Estimates for ideal, clean interfaces

[estimated r²SCAN+rVV10] hexagonal C(0001) grown on KSnAs(10-10) (remark: this method failed a lab check: work of separation): work of separation (WoS) = 0.34 J/m²
[estimated r²SCAN+rVV10] Pm-3m SrTl(111) on I4/mcm TiSb2(112): work of separation (WoS) = 1.52 J/m²